These calculated values have been blurred a little, so none is exact.

For HfNCl/In2Se3-tet bilayer (remark: this method failed a lab check: barrier for holes), we find the approximate r2SCAN+rVV10 with HSE06 band edges valence band offset (In2Se3-tet relative to HfNCl) to be about 2.29 eV.
The short answer is that the approximate HSE06 energy change on moving the impurity from bulk silicon to the interface for Na in an interfacial interstitial site of the Ge-on-Si(111) heterostructure (1.95×10¹⁴ cm⁻²) is -0.1 eV.
The approximate HSE06 value of the association energy for neutral defects (positive means attraction) for a defect pair of a missing Al atom and Hf on the Al site in θ-Al2O3 is about 5.3 eV.
The approximate r2SCAN+rVV10 with HSE06 band edges prediction for the conduction band offset (CdCl2 relative to Al4C3) of R-3m CdCl2(0001) on R-3m Al4C3(0001) is -1.7 eV.
The value we adopt for the approximate HSE06 association energy for neutral defects (positive means attraction) of a defect pair of Sr on the Zr site and La on the Zr site in monoclinic ZrO2 (P21/c, No. 14) (remark: the host may rearrange around La_Zr–Sr_Zr(0); the host may rearrange around Sr_Zr(0)) is 0.7 eV.
Here the association energy for neutral defects (positive means attraction) for a defect pair of Ti on the Si site and Al on the Si site in beta-Si3N4 is given by approximate HSE06 as 0.3 eV.
For the Schottky barrier Φ_p for Ti2Cu3 on CdZnTe2(001) (remark: this method failed its lab check), the approximate r2SCAN with HSE06 band edges value is about 0.67 eV.
With exchange and correlation described by approximate r2SCAN+rVV10 with HSE06 band edges, the valence band offset (SnSe relative to GaS) for GaS/SnSe bilayer (remark: this method failed a lab check: barrier for holes) is 2.46 eV.
The approximate r2SCAN+rVV10 with HSE06 band edges valence band offset (CH relative to PbO) for PbO/CH bilayer (remark: this method failed a lab check: barrier for holes) is about 0.2 eV.
Density functional theory with approximate r2SCAN puts the E(d = 4.17 Å) − E(nearest pair) for q = -2 (lowest found) for a defect pair of Ti on the Hf site and C on the O site in ordered Hf0.5Zr0.5O2 (Pc, No. 7, alloy in an ordered configuration) at 0.8 eV.
For Hf on Al's site next to N on O's site in α-Al2O3 (R-3c), the approximate PBE0 (+1/+2) double donor level above the valence band is about 1.40 eV.
In this work, the segregation energy E_seg from the bulk for a-Ti0.50Si0.50/Si contact sample #11 with Si-site As in the film (site #7, neighbors 5 × Ti, 3 × Si) at the approximate r2SCAN (Ansatz, on VASP's structure) level is -0.6 eV.
Next is 1L-GeS/Mo(111) (remark: the sheet didn't stay whole), where approximate r2SCAN+rVV10 puts the work per unit area to rigidly separate the interface at 4.91 J m-2.
